## amorphous As oxynitride with 37% N
ML-HSE06 hybrid DFT results
remark: a learned potential made the glass
estimated gap with tail states: 3.14 eV

## a-Si0.05As0.02Te0.71Se0.22
ML-HSE06 hybrid DFT results
remark: a learned potential made the glass
estimated gap without tail states: 1.33 eV

## amorphous Si68Ta26Sc6 oxynitride with 30% N
ML-HSE06 hybrid DFT results
remark: a learned potential made the glass
estimated gap with tail states: 3.52 eV

## a-Ge0.63Y0.37O1.81
ML-HSE06 hybrid DFT results
remark: a learned potential made the glass
estimated gap with tail states: 4.81 eV